Calculated results with some random noise added

## o-hafnium oxide (Pca21, no. 29), substitutional La on the Hf site (La_Hf)
approximate HSE06 results
remark: the host may rearrange around La_Hf(+1); the host may rearrange around La_Hf(+2)
(2+/+) CTL above the VBM: -0.27 eV

## θ-alumina (C2/m, no. 12), interstitial H atom paired with a missing Al atom (H_i–V_Al)
approximate HSE06 results
(+/0) CTL above the VBM: 0.08 eV